Estimates, from a fitted model

Columns: ML-estimated bulk modulus K [gigapascals]; ML-estimated thermal conductivity [W/(m K)]
Cd2Mo3As = 150 6.3
GeH<sub>4</sub>S<sub>4</sub> = 9.5 2.11
strontium iridium germanide (SrIrGe<sub>3</sub>) = 93 18.5
Ni(ClO3)2 = 28.1 2.93
scandium palladium oxide (Sc<sub>2</sub>PdO<sub>5</sub>) = 178 6.3
RbFe<sub>4</sub>Sb<sub>12</sub> (space group Im-3, #204) = 83 1.85
Na4ZnO3 = 54 4.52
intermetallic AlNi<sub>0.94</sub>Cu<sub>0.06</sub> = 156 74
intermetallic NbAu<sub>3</sub> = 176 38.1
zinc palladium oxide (Zn<sub>0.4</sub>Pd<sub>2.6</sub>O<sub>4</sub>) = 197 7.2
B<sub>0.67</sub>Ge<sub>0.34</sub>N<sub>0.66</sub> = 94 36.9
NaFe<sub>4</sub>P<sub>12</sub> = 142 9.0
Na<sub>2</sub>CeAs<sub>2</sub>S<sub>8</sub> = 25.0 1.10
titanium iridium sulfide (Ti<sub>4</sub>Ir<sub>2</sub>S) = 212 3.77
copper titanium selenide (Cu<sub>8</sub>TiSe<sub>6</sub>) = 69 0.94
NaAg<sub>3</sub>Rh<sub>2</sub>O<sub>6</sub> = 110 1.74
intermetallic Zn<sub>3</sub>Sn = 64 72
intermetallic Nb<sub>0.96</sub>Ta<sub>0.04</sub> = 173 43.8
Ti<sub>3</sub>Hf<sub>3</sub>Si<sub>4</sub>C<sub>2</sub> = 170 24.4
magnesium tin phosphide (MgSnP<sub>2</sub>) = 63 7.8
zirconium indium boride (Zr<sub>2</sub>InB) = 110 26.1
cesium potassium bromide (Cs<sub>0.1</sub>K<sub>0.9</sub>Br) = 14.8 2.12
erbium bismuth oxide (ErBiO<sub>3</sub>) = 89 1.51
erbium osmium silicide (ErOs<sub>4</sub>Si<sub>12</sub>) = 192 8.1